Neural-network predictions for known or invented materials (not first-principles results)

## PdRb2Cl2F4 in I4/mmm, tetragonal
ML-DFT-r2SCAN results
electron effective mass m*: 0.91 mₑ